Neural-network predictions (not calculations):

| Formula | Space group | Method | Interband ε2 (0.75 eV) |
|---|---|---|---|
| NbNi2Os5 | Cmmm | ML-r2SCAN meta-GGA | 95 |